| Formula | Method | Remark | Result |
|---|---|---|---|
| interface between a-Ge0.8Sc0.2O1.16N0.5 and 4H-SiC | ML-r²SCAN with hybrid band edges | a learned potential made the glass; this method failed a lab check | conduction-band offset ΔE_c (Ge0.8Sc0.2O1.16N0.5 minus 4H-SiC) -0.09 eV |
| interface between a-Zr0.8La0.2O1.9 and GaN | ML-r²SCAN with hybrid band edges | a learned potential made the glass; this method failed a lab check | conduction-band offset ΔE_c (Zr0.8La0.2O1.9 minus GaN) 1.47 eV |
| interface between a-Si0.9Ba0.1O1.9 and 4H-SiC | ML-r²SCAN with hybrid band edges | a learned potential made the glass; this method failed a lab check | conduction-band offset ΔE_c (Si0.9Ba0.1O1.9 minus 4H-SiC) 2.67 eV |
| interface between a-Lu0.8Ta0.2O1.7 and GaN | ML-r²SCAN with hybrid band edges | a learned potential made the glass; this method failed a lab check | conduction-band offset ΔE_c (Lu0.8Ta0.2O1.7 minus GaN) 1.62 eV |
| interface between a-Ti0.7Ta0.3O1.56N0.39 and 1L-WS2 | ML-r²SCAN with hybrid band edges | a learned potential made the glass; this method failed a lab check | conduction-band offset ΔE_c (Ti0.7Ta0.3O1.56N0.39 minus WS2) 0.02 eV |
| interface between a-AlBiO3 and 1L-WSe2 | ML-r²SCAN with hybrid band edges | a learned potential made the glass; this method failed a lab check | conduction-band offset ΔE_c (AlBiO3 minus WSe2) 0.55 eV |
| interface between a-Si0.7Ba0.3O1.03N0.44 and 1L-MoS2 | ML-r²SCAN with hybrid band edges | a learned potential made the glass; this method failed a lab check | conduction-band offset ΔE_c (Si0.7Ba0.3O1.03N0.44 minus MoS2) 2.90 eV |
| interface between a-Dy0.7La0.3O1.5 and Si | ML-r²SCAN with hybrid band edges | a learned potential made the glass; this method failed a lab check; 4f levels left out | conduction-band offset ΔE_c (Dy0.7La0.3O1.5 minus Si) 1.62 eV |
| interface between a-Hf0.6Ti0.4O1.45N0.36 and GaP | ML-r²SCAN with hybrid band edges | a learned potential made the glass; this method failed a lab check | conduction-band offset ΔE_c (Hf0.6Ti0.4O1.45N0.36 minus GaP) 0.34 eV |
| interface between a-Ta0.9Sc0.1O2.4 and 1L-WSe2 | ML-r²SCAN with hybrid band edges | a learned potential made the glass; this method failed a lab check | conduction-band offset ΔE_c (Ta0.9Sc0.1O2.4 minus WSe2) 0.35 eV |
| amorphous Sr0.5La0.5O1.5B0.17 on monolayer MoSe2 | ML-r²SCAN with hybrid band edges | a learned potential made the glass; this method failed a lab check | conduction-band offset ΔE_c (Sr0.5La0.5O1.5B0.17 minus MoSe2) 3.25 eV |
| interface between a-Ti0.9Nb0.1Se1.25N0.53 and GaN | ML-r²SCAN with hybrid band edges | a learned potential made the glass; this method failed a lab check | conduction-band offset ΔE_c (Ti0.9Nb0.1Se1.25N0.53 minus GaN) 0.45 eV |